Estimated by a model fitted to DFT

1. rhombohedral RbSmS$_{2}$(10$\bar{1}$4) with an orthorhombic CuTe(001) overlayer: surrogate r2SCAN+rVV10 (remark: this method failed a lab check: work of separation) work of separation 0.3 J/m2